Surrogate-model predictions

estimated r²SCAN+rVV10 predicts that Pnma Ni3B(010) on P6/mmm YCu5(0001) has a work of separation of 4.47 J/m².
estimated r²SCAN+rVV10 predicts that the rhombohedral Ge4As2Te7(0001)/rhombohedral AgScO2(0001) interface has a work of separation of 1.06 J/m².
estimated r²SCAN+rVV10 predicts that the cubic boron nitride (100)/tetragonal Zr3GeO8(001) interface has a work of separation of 4.46 J/m².
estimated r²SCAN+rVV10 gives Im-3m W(110) on Ama2 Sr2GeSe4(010) (remark: this method failed a lab check: work of separation) a work of separation of 1.73 J/m².
estimated r²SCAN+rVV10 predicts that the monoclinic gallium oxide (100)/cubic potassium oxide (110) interface has a work of separation of 0.9 J/m².
estimated r²SCAN+rVV10 gives the hexagonal zirconium(0001)/rhombohedral strontium orthovanadate (0001) interface (remark: this method failed a lab check: work of separation) a work of separation of 1.71 J/m².
estimated r²SCAN+rVV10 gives cerium(111) in contact with tungsten dioxide (111) (remark: this method has passed no lab check, and failed one on pairs that react) a work of separation of 2.58 J/m².
estimated r²SCAN+rVV10 predicts that the cubic cobalt aluminide (110)/cubic PrCd(100) interface has a work of separation of 2.73 J/m².